Neural-network predictions (not first-principles results).

When rhombohedral CaSc in R3m is calculated with ML-r2SCAN meta-GGA, the cohesive energy Ec is 2.94 eV per atom.
When orthorhombic YRhPtZn in Cmce is calculated with ML-r2SCAN meta-GGA, the cohesive energy Ec is 5.05 eV per atom.